Estimates, from a fitted model

Table. ML-estimated Young modulus [GPa].
Pt₂SrSb₂ is 57
WZrBaC₃ is 200
Zr0.785Ca0.6As2Co1.085O0.4 is 130
Ta0.11Ti0.585Nb0.065V0.24C is 470
ZnTi₂N is 250
FeSc₃ is 80
Zr₀.₉₁Sc₀.₀₉O₁.₉₇₁ is 230
CrH₁₀C₁₄O₆ is 21
Al₂Sr₃N₄ is 140
Ti₀.₂V₀.₈C is 470
Zr0.86Ta0.14C is 430
InLuO₃ is 180
Zr₀.₈As₀.₂ is 160
SrV2Ti4Cu5O19 is 190
Sb₂W₇ is 230
Ir₅Zn₈ is 170